ML estimates for materials that may not exist:

Ba3InGa6Ni3 (P-31m, #162) | ML-DFT-r2SCAN | DOS(E_F) 0.520 per eV per atom
melt-quenched amorphous Te-S-Hf (13 at.% S and 5 at.% Hf, balance Te) | ML-r2SCAN+rVV10 (remark: a learned potential made the glass) | average distance between bonded atoms 2.748 angstrom